# Neural-network predictions for materials that may not exist (not first-principles results)

With ML-r2SCAN, we obtain for magnesium germanium nitride (MgGeN2) (I-42d) a Poisson ratio of 0.27.
With ML-r2SCAN, we obtain for Si6S11(SH)2 (C2/m) (at 300 K) a κL,c of 0.9 W/m-K.
Calculations on CuInNiPt (Pmmm) with ML-r2SCAN yield a transverse speed of sound of 2.4 km s⁻¹.
With ML-r2SCAN, we obtain for LiMgO2Rb (C2/m) a Poisson ratio of 0.29.